Estimates for ideal, clean interfaces

With estimated r²SCAN+rVV10, we obtain for a film of ZrAl₃ (001) on Pb₂ZrTiO₆ (110) [perovskite (100)] (remark: this method failed a lab check: work of separation) a work of separation of 2.02 J/m².
Calculations on I-4 Cu2ZnSnS4(001) on Pnma NaMgF3(010) with estimated r²SCAN+rVV10 yield a work of separation of 0.7 J/m².
Calculations on a film of Mo₂C (111) on AuZn (100) with estimated r²SCAN+rVV10 yield a work of separation of 3.46 J/m².
With estimated r²SCAN+rVV10, we obtain for a film of PtSn (10-10) on Ta₂O₅ (110) (remark: this method failed a lab check: work of separation) a work of separation of 1.06 J/m².